Surrogate-model predictions

- Cmc21 BaZnF4(010) on Pm-3m ScF3(110): ML-r²SCAN+rVV10 work of interfacial separation 0.81 J/m²
- P6/mmm NbAu2(11-20) on Fm-3m Ca(100): ML-r²SCAN+rVV10 work of interfacial separation 2.47 J/m²
- RhSi(001) covered by Re(0001): ML-r²SCAN+rVV10 (remark: this method has passed no lab check, and failed one on pairs that react) work of separation (WoS) 4.02 J/m²
- LaSe(100) [Fm-3m]/AgAlTe2(101) [I-42d] interface: ML-r²SCAN+rVV10 (remark: this method failed a lab check: work of separation) work of interfacial separation 0.97 J/m²
- P63/mmc InGaO3(0001) on I4/m CsAgO(101): ML-r²SCAN+rVV10 work of interfacial separation 1.26 J/m²
- Li2S(111) [Fm-3m]/CdAs2O6(10-10) [P-31m] interface: ML-r²SCAN+rVV10 work of interfacial separation 1.02 J/m²
- MgPdF6(11-20) [R-3]/KLaTe2(0001) [R-3m] interface: ML-r²SCAN+rVV10 work of interfacial separation 0.91 J/m²
- Pnma Ir3Si4(100) on P4/nmm TaMoN(001): ML-r²SCAN+rVV10 work of interfacial separation 2.03 J/m²
- ScTaO4(010) [P2/c]/AlO2H(100) [Pnma] interface: ML-r²SCAN+rVV10 work of interfacial separation 0.56 J/m²
- Cd(10-10) [P63/mmc]/Ir(110) [Fm-3m] interface: ML-r²SCAN+rVV10 work of interfacial separation 3.45 J/m²
- PdSi(111) [Pnma]/Co(10-10) [P63/mmc] interface: ML-r²SCAN+rVV10 work of interfacial separation 4 J/m²
- P6/mmm LaZn5(0001) on P42/mnm MgH2(101): ML-r²SCAN+rVV10 (remark: this method failed a lab check: work of separation) work of interfacial separation 1.17 J/m²
- Cmcm TiSi2(001) on Pm-3m Ni3Ge(100): ML-r²SCAN+rVV10 work of interfacial separation 5.01 J/m²
- TiRe(110) [Pm-3m]/IrSi(101) [Pnma] interface: ML-r²SCAN+rVV10 work of interfacial separation 5.66 J/m²
- I4/m Ti5Te4(110) on P42/mnm MgF2(100): ML-r²SCAN+rVV10 (remark: this method failed a lab check: work of separation) work of interfacial separation 0.27 J/m²
- Ta2N(10-10) [P-31m]/Gd2Ti2O7(100) [Fd-3m] interface: ML-r²SCAN+rVV10 (remark: this method failed a lab check: work of separation) work of interfacial separation 2.34 J/m²
- Nb3Pt(110) [Pm-3n]/InTaO4(110) [P2/c] interface: ML-r²SCAN+rVV10 (remark: this method failed a lab check: work of separation) work of interfacial separation 3.2 J/m²
- AlInAs2(100) [P-4m2] [zincblende (110)]/AgInSe2(110) [I-42d] interface: ML-r²SCAN+rVV10 work of interfacial separation 1.38 J/m²
- CrB4(100) [Pnnm]/Ti3Al(20-21) [P63/mmc] interface: ML-r²SCAN+rVV10 work of interfacial separation 6.74 J/m²
- Fm-3m Ar(100) on Pnma BaBr2(100): ML-r²SCAN+rVV10 work of interfacial separation 0.12 J/m²
- BaHCl(001) [P4/nmm]/TiO2(110) [P42/mnm] interface: ML-r²SCAN+rVV10 work of interfacial separation 0.43 J/m²
- FeSn(0001) [P6/mmm]/Al4CO4(110) [Cmc21] interface: ML-r²SCAN+rVV10 (remark: this method failed a lab check: work of separation) work of interfacial separation 0.89 J/m²
- Cu3VS4(100) [P-43m]/LuN(100) [Fm-3m] interface: ML-r²SCAN+rVV10 work of interfacial separation 1.28 J/m²
- OsB2(110) covered by Al(111): ML-r²SCAN+rVV10 (remark: this method has passed no lab check, and failed one on pairs that react) work of separation (WoS) 2.73 J/m²
- P63/mmc Nb4AlC3(0001) on Pm-3m LaZn(110): ML-r²SCAN+rVV10 work of interfacial separation 2.87 J/m²
- Ni3S2(10-11) [R32]/NiSb2(101) [Pnnm] interface: ML-r²SCAN+rVV10 work of interfacial separation 0.98 J/m²
- ScRh3(100) [Pm-3m]/CaZrO3(010) [Pnma] interface: ML-r²SCAN+rVV10 (remark: this method failed a lab check: work of separation) work of interfacial separation 2.26 J/m²
- TiAl3(112) [I4/mmm]/Sn(100) [I41/amd] interface: ML-r²SCAN+rVV10 work of interfacial separation 1.72 J/m²
- I4/mmm MoSi2(101) on P63/mmc NiAs(10-11): ML-r²SCAN+rVV10 work of interfacial separation 2.65 J/m²
- PaAs(100) [Fm-3m]/Sr3Ti2O7(001) [I4/mmm] interface: ML-r²SCAN+rVV10 (remark: this method failed a lab check: work of separation) work of interfacial separation 2.1 J/m²
- Ti5Si3(10-10) [P63/mcm]/RbSmSe2(10-14) [R-3m] interface: ML-r²SCAN+rVV10 (remark: this method failed a lab check: work of separation) work of interfacial separation 1.67 J/m²
- Ta-terminated TaB2(0001) covered by RuAl(110): ML-r²SCAN+rVV10 (remark: this method has passed no lab check, and failed one on pairs that react) work of separation (WoS) 5.27 J/m²